Estimates, from a fitted model

compound | ML-estimated elastic constant C12 [GPa]
Br2 O6 Sr1 (space group Pa-3, cubic) | 23.0
Ce1 V1 W2 | 97
Be2 S4 Ti1 | 43.0
Ag4 Ir1 O4 | 81
Al1 Pd2 S6 Sb1 | 18.3
As1 Nb2 | 135
As1 Cu1 | 65
B2 Ho1 Ni2 Pt1 | 136
CaAl3 | 29.8
Zn0.6Mg0.4O | 106
Fe2.12Ni1.88 | 119
Ba1 P3 (space group P63/mmc, hexagonal) | 28.4
Cr3 Pd1 | 116
Ir0.62Mo0.38 | 207
Cl6 K3 Tl1 | 11.0
Ba2Ga6Se11 | 20.7
TiC0.9009O0.0091 | 112
Bi1 Mg6 Sn6 | 34.3
Cd2 Si1 | 41.6
Ge2 Mg2 Mn1 | 41.6
Mo0.98W0.02Te2 | 35.6
Ge1 O1 | 45.5
BiAs0.99Sb0.01 | 27.4
NbAl0.5Cu1.5 | 110